Approximate values: calculated results with some random noise added.

For migration of the Ag_Rh–V_Rh pair in fcc Rh, we find the approximate r2SCAN solute-vacancy binding energy (positive if they attract) to be about 0.14 eV.
For migration of the Al_Ag–V_Ag pair in fcc Ag, the approximate r2SCAN solute-vacancy binding energy (positive if they attract) is 0.02 eV.
In the approximate r2SCAN description of migration of the Au_Mo–V_Mo pair in bcc Mo, the solute-vacancy binding energy (positive if they attract) is 0.78 eV.
For a system consisting of migration of the Mo_Au–V_Au pair in fcc Au, the approximate r2SCAN solute-vacancy binding energy (positive if they attract) is 0.09 eV.
For Zn migration by the vacancy mechanism in Nb (Im-3m, bcc, on Nb's site, paired with a vacancy of Nb), the approximate r2SCAN solute-vacancy binding energy (positive if they attract) is 0.4 eV.
Question: For migration of the Pd_Ru–V_Ru pair in hcp Ru, what is the solute-vacancy binding energy (positive if they attract) in approximate r2SCAN? Answer: about 0.3 eV.
At the approximate r2SCAN level, the solute-vacancy binding energy (positive if they attract) for migration of the Au_W–V_W pair in bcc W is about 0.92 eV.
We consider migration of the Pt_Al–V_Al pair in fcc Al, for which the approximate r2SCAN solute-vacancy binding energy (positive if they attract) is about 0.2 eV.
Turning to vacancy-mediated vanadium diffusion on the iridium sublattice in fcc Ir, the approximate r2SCAN solute-vacancy binding energy (positive if they attract) amounts to -0.22 eV.
Result for migration of the Ni_Ru–V_Ru pair in hcp Ru, approximate r2SCAN level, solute-vacancy binding energy (positive if they attract): about 0.22 eV.
We report the approximate r2SCAN solute-vacancy binding energy (positive if they attract) for migration of the In_Ni–V_Ni pair in fcc Ni as about 0.33 eV.
Note on migration of the Ge_Ni–V_Ni pair in fcc Ni: solute-vacancy binding energy (positive if they attract) with approximate r2SCAN is 0.2 eV.
For migration of the Ti_Ni–V_Ni pair in fcc Ni, approximate r2SCAN gives the solute-vacancy binding energy (positive if they attract) as 0.1 eV.
For migration of the Cr_Ru–V_Ru pair in hcp Ru, the solute-vacancy binding energy (positive if they attract) at the approximate r2SCAN level of theory is -0.1 eV.
For Mo migration by the vacancy mechanism in Al (Fm-3m, fcc, on Al's site, paired with a vacancy of Al), the approximate r2SCAN solute-vacancy binding energy (positive if they attract) is about 0.1 eV.
For Cr migration by the vacancy mechanism in Ru (P63/mmc, hcp, on Ru's site, paired with a vacancy of Ru), the approximate r2SCAN solute-vacancy binding energy (positive if they attract) is about 0.03 eV.
Q: What is the approximate r2SCAN solute-vacancy binding energy (positive if they attract) for Ag migration by the vacancy mechanism in Ta (Im-3m, bcc, on Ta's site, paired with a vacancy of Ta)? A: about 0.23 eV.
For the solute-vacancy binding energy (positive if they attract) of migration of the Re_Rh–V_Rh pair in fcc Rh, approximate r2SCAN yields about 0.0 eV.
